Calculated results with some random noise added

## wurtzite GaN, substitutional magnesium on the gallium sublattice paired with interstitial lithium
approximate HSE06 results
binding energy with the Fermi level at the conduction band's bottom: 0.69 eV